Rough figures, taken from calculations and perturbed at random

Within approximate HSE06, a nearest-neighbor pair of a C atom at an interstitial site and Sn on the C site in cubic diamond (C) (remark: Sn_C–C_i(0) may not be converged) is found to have a complex binding energy, Sn_C(0) + C_i(0) → Sn_C–C_i(0) of 2.17 eV.

A nearest-neighbor pair of Ti on the Hf site and Sc at a Hf site in monoclinic HfO2 was studied in approximate HSE06 (remark: the host may rearrange around Sc_Hf(+1)), where its binding energy for Sc_Hf(+1) + Ti_Hf(+1) → Sc_Hf–Ti_Hf(+2) equals 0.01 eV.